These calculated values have been blurred a little, so none is exact

Compound; Symmetry; System; Functional; Remark; Result
monoclinic HfO2; -; N_O substitutional defect as a nearest neighbour of F at an interstitial site; approximate HSE06; "N_O–F_i(0) can rearrange into a lower defect; N_O–F_i can rearrange into a lower defect; the host may rearrange around F_i(0); F_i can rearrange into a lower defect"; binding energy (positive if they attract) (between neutral defects) 1.98 eV
4H-SiC; P63mc; As substituting for Si paired with O at a C site; approximate HSE06; -; fixed-charge binding energy for As_Si(+1) + O_C(0) → As_Si–O_C(+1) 2.08 eV
wurtzite AlN; -; nearest-neighbor pair of Zr substituting for Al and Ga substituting for Al; approximate HSE06; -; charge-conserving binding energy for Ga_Al(0) + Zr_Al(0) → Ga_Al–Zr_Al(0) -0.05 eV
sinoite (Si2N2O); -; O occupying one N site immediately neighbouring a single O atom replacing N; approximate HSE06; the host may rearrange around O_N–O_N(-1); binding energy (positive if they attract) (O_N(-1) + O_N(0) → O_N–O_N(-1)) 1.61 eV
wurtzite GaN; P63mc; Al atom occupying a Ga site next to Mg in place of one Ga atom; approximate HSE06; -; pair binding energy at total charge 0 0.13 eV
sapphire (Al2O3); -; C_Al-C_Al pair; approximate HSE06; "C_Al–C_Al(-4) may not be converged; the host may rearrange around C_Al(-3)"; energy gain upon C_Al(-3) + C_Al(-1) → C_Al–C_Al(-4) 4.74 eV
diamond cubic Si; Fd-3m; Bi_Si-Bi_Si complex; approximate HSE06; -; fixed-charge binding energy for Bi_Si(+1) + Bi_Si(+1) → Bi_Si–Bi_Si(+2) -0.53 eV
diamond (C); -; one Mg atom in place of a host C atom in the first coordination shell of Be on the C sublattice; approximate HSE06; -; binding energy for Be_C(-1) + Mg_C(-1) → Be_C–Mg_C(-2) 4.45 eV
zircon-type HfSiO4; -; N_O-Ti_Hf complex; approximate HSE06; -; reaction energy gain for N_O(0) + Ti_Hf(0) → N_O–Ti_Hf(0) 0.14 eV
HfZrO4; Pc; Mg_Hf substitutional defect and La at a site normally held by Zr side by side, an ordered alloy; approximate HSE06; "the host may rearrange around La_Zr–Mg_Hf(0); the host may rearrange around Mg_Hf(0)"; charge-neutral pair binding energy 1.65 eV
β-Ga2O3; -; F_O substitutional defect paired with Cl on the O sublattice at nearest-neighbour distance; approximate HSE06; -; Fermi-level-dependent binding energy at mid-gap 0.06 eV
β-Si3N4; -; C_Si-H_i complex; approximate HSE06; -; binding energy (positive if they attract) (C_Si(-2) + H_i(-1) → C_Si–H_i(-3)) 1.6 eV